# Properties predicted by machine learning

Compound	Symmetry	Functional	m$_{e}$* along c [m_e]
RbCs2Cu3Bi2	R-3m	ML-r2SCAN+rVV10	0.43
Ge$_{5}$Se$_{4}$S	Cmc2$_{1}$	ML-r2SCAN+rVV10	0.56
LaYSe$_{3}$	Pnma	ML-r2SCAN	0.59
FrBi$_{4}$O$_{6}$Cl	P6/mmm	ML-r2SCAN+rVV10	1.25
HfH$_{2}$F$_{3}$	P6$_{3}$/mmc	ML-r2SCAN+U+rVV10	2.52
K2AgIrCl6	C2/m	ML-r2SCAN+rVV10	0.77
Ac$_{2}$LaI$_{6}$BrCl$_{2}$	P3	ML-r2SCAN+rVV10	16.0
Sr$_{2}$GeSe$_{3}$	Immm	ML-r2SCAN+rVV10	7.9
Ba$_{3}$P$_{2}$O$_{8}$	P-3m1	ML-r2SCAN+rVV10	1.06
K3NpF8	I4/mmm	ML-r2SCAN	26.4
Cs$_{2}$PdSeS	Imm2	ML-r2SCAN+rVV10	2.49
Ca$_{2}$Ta$_{2}$TeO$_{10}$	Pbca	ML-r2SCAN	1.78
TaWO$_{5}$	C2/c	ML-r2SCAN+U	0.75
Gd$_{2}$Ho$_{4}$Te$_{2}$Pt$_{2}$O$_{11}$	P-1	ML-r2SCAN	1.69
Mg$_{2}$Zn$_{3}$TeS$_{4}$	P2$_{1}$	ML-r2SCAN	0.245
Sr$_{2}$BiScZr$_{2}$O$_{9}$	Cmmm	ML-r2SCAN	0.56